Estimates from a network trained on simulations for possibly hypothetical materials.

ML-r2SCAN+rVV10 with HSE06 band edges predicts that a film of Fm-3m YSb(100) on Fd-3m ZnCr2O4(100) (remark: this method failed a lab check) has an n-type barrier height of 1.8 eV. ML-r2SCAN+rVV10 predicts that amorphous Ge8Sb12Te80 (remark: a learned potential made the glass) has a mass density (ρ) of 5.7 g/cm³. ML-r2SCAN+rVV10 predicts that a film of Pm-3m LaB6(111) on F-43m GaSb(111)A (remark: this method failed a lab check) has a W_sep of 0.9 J/m2. ML-HSE06+SOC gives the Ge–InP heterointerface on a (001) Al0.375Ga0.625As substrate (remark: this method failed a lab check) a CBO (second layer relative to the first layer) of -0.1 eV. ML-r2SCAN+rVV10 gives Ge/O site exchange in germanium monoxide in Pnma (charge: 0) an energy required to interchange two atoms on nearby lattice sites of 4.7 eV. ML-r2SCAN and r2SCAN+rVV10 gives KSnO4·3H2O in P6_3mc a high-frequency relative permittivity of 2.6. ML-DFT (r2SCAN) predicts that BaNi2Zn3 in Cmcm has a plasma frequency of 3.1 eV. ML-r2SCAN+rVV10 gives Mg8Al3CrAu4O16 in P2_1 an average electron effective mass of 1.8 m_0. ML-DFT (PBEsol) gives LuCr2Ga4 (112) in I4/mmm a specific surface energy of 1.5 J/m2. ML-hybrid DFT (HSE06) predicts that MgZnS2 (010) in Pmc2_1 (from the bulk band edges) has an ionization energy of 7.2 eV. ML-r2SCAN and r2SCAN+rVV10 gives Y7In7Ga7BiSe41 in Cmc21 a high-frequency relative permittivity of 8.0. ML-DFT (r2SCAN) gives NiZrTe2 (11-20) in P-3m1 a specific surface energy of 0.6 J/m2. ML-DFT (r2SCAN) gives K4Li3Tl2Ga3Br18 in P-3m1 a clamped-ion permittivity ε∞ computed with the r2SCAN functional of 3.1. ML-r2SCAN+rVV10 gives Nb3W2Si3C (001) in P4/mmm a vacuum work function of 4.6 eV. ML-DFT (r2SCAN) predicts that K2UTe3O12 (0001) in R-3m has a specific surface energy of 0.5 J/m2. ML-r2SCAN+rVV10 with HSE06 band edges gives a film of P6_3/mmc CrSb(10-10) on Ia-3 AgSbF6(110) (remark: this method failed a lab check) an n-type barrier height of 0.9 eV.